Machine-learning estimates, not calculations

We ran ML-r2SCAN+rVV10 on MgO (100) covered by AlNbO₄ (201̄) and found that its interface separation energy is 0.57 J/m².
When Nb₂B₃ (010) covered by YSe (100) is calculated with ML-r2SCAN+rVV10, the interface separation energy is 1.85 J/m².
We ran ML-r2SCAN+rVV10 on Ba₂ZrS₄ (001) covered by Ru (101̄1) (remark: this method failed a lab check: work of separation) and found that its interface separation energy is 2.04 J/m².
When VB₂ (101̄2) covered by Lu (101̄1) is calculated with ML-r2SCAN+rVV10, the interface separation energy is 4.62 J/m².
We ran ML-r2SCAN+rVV10 on LaCuOS (102) covered by NbC (100) (remark: this method failed a lab check: work of separation) and found that its interface separation energy is 1.08 J/m².
We ran ML-r2SCAN+rVV10 on P4/nmm LaCuOS(001) on Pnma BaH2(100) and found that its interface separation energy is 1.58 J/m².
We ran ML-r2SCAN+rVV10 on SrPd₂ (110) covered by YPd₃ (100) and found that its interface separation energy is 2.65 J/m².
When Sn(100) on Y-ended YB2(11−21) (aluminium diboride structure) is calculated with ML-r2SCAN+rVV10 (remark: this method has passed no lab check, and failed one on pairs that react), the work of interfacial separation per unit area is 1.86 J/m².
When trigonal SiO₂ (101̄0) covered by FePt (101) is calculated with ML-r2SCAN+rVV10 (remark: this method failed a lab check: work of separation), the interface separation energy is 2.06 J/m².
When LaMg (100) covered by TiN (100) is calculated with ML-r2SCAN+rVV10, the interface separation energy is 1.43 J/m².
We ran ML-r2SCAN+rVV10 on P6/mmm MgB2(10-11) on Im-3m Nb(110) and found that its interface separation energy is 3.61 J/m².
When Cu₂GeTe₃ (010) covered by NiAl (110) is calculated with ML-r2SCAN+rVV10, the interface separation energy is 1.16 J/m².
When a film of La (111) on NbSi₂ (0001) is calculated with ML-r2SCAN+rVV10 (remark: this method has passed no lab check, and failed one on pairs that react), the work of interfacial separation per unit area is 2.87 J/m².
We ran ML-r2SCAN+rVV10 on VN (100) covered by BaNb₄O₆ (001) and found that its interface separation energy is 2.05 J/m².
We ran ML-r2SCAN+rVV10 on PdGa (100) covered by ZrRu (110) and found that its interface separation energy is 3.21 J/m².
When Pm-3m TiIr3(100) on F-43m GaAs(110) is calculated with ML-r2SCAN+rVV10 (remark: this method failed a lab check: work of separation), the interface separation energy is 3.22 J/m².
We ran ML-r2SCAN+rVV10 on ScNiSb (110) covered by WN (101̄0) (remark: this method failed a lab check: work of separation) and found that its interface separation energy is 1.42 J/m².
When a film of Ag (111) on ZnO (112̄0) is calculated with ML-r2SCAN+rVV10 (remark: this method failed a lab check: a work of adhesion's change between two substrates), the work of interfacial separation per unit area is 1.02 J/m².
When ZrSe₂ (0001) covered by InBi (001) is calculated with ML-r2SCAN+rVV10 (remark: this method failed a lab check: work of separation), the interface separation energy is 0.33 J/m².
We ran ML-r2SCAN+rVV10 on HfRu (100) covered by TaRu (110) and found that its interface separation energy is 5.47 J/m².
When FeNi₃ (111) covered by PtSe₂ (0001) is calculated with ML-r2SCAN+rVV10, the interface separation energy is 1.84 J/m².
We ran ML-r2SCAN+rVV10 on ScAs (100) covered by LaCuO₃ (011̄2) and found that its interface separation energy is 4.5 J/m².
When TmAu (100) covered by cubic TaN (100) is calculated with ML-r2SCAN+rVV10, the interface separation energy is 2.62 J/m².
When TaAs₂ (201̄) covered by DyH₂ (111) is calculated with ML-r2SCAN+rVV10, the interface separation energy is 2.06 J/m².
When Pnma SrRuO3(010) on Fd-3m HfMo2(110) is calculated with ML-r2SCAN+rVV10, the interface separation energy is 4.66 J/m².
When ZnV₂O₆ (001) covered by Ag (110) is calculated with ML-r2SCAN+rVV10 (remark: this method failed a lab check: work of separation), the interface separation energy is 0.66 J/m².
When Im-3m Nb(100) on P6422 TaSi2(0001) is calculated with ML-r2SCAN+rVV10, the interface separation energy is 4.39 J/m².
We ran ML-r2SCAN+rVV10 on I4/m Nb5Te4(110) on P-3m1 MgCl2(0001) (remark: this method failed a lab check: work of separation) and found that its interface separation energy is 0.14 J/m².
We ran ML-r2SCAN+rVV10 on HfN (100) covered by PdSi (111) and found that its interface separation energy is 2.2 J/m².
When AgI (110) covered by BeO (112̄0) is calculated with ML-r2SCAN+rVV10, the interface separation energy is 0.23 J/m².
When ErMg (100) covered by Ta₂C (0001) is calculated with ML-r2SCAN+rVV10, the interface separation energy is 3.14 J/m².
We ran ML-r2SCAN+rVV10 on Ba₂CaWO₆ (110) covered by Ir (100) (remark: this method failed a lab check: work of separation) and found that its interface separation energy is 1.77 J/m².